Estimated by a model fitted to DFT

ferroelectric orthorhombic HfO2, nearest-neighbor pair of a Hf vacancy and an As_O substitution by estimated HSE06 => energy gain upon As_O(+3) + v_Hf(-2) → As_O–v_Hf(+1) 6.4 eV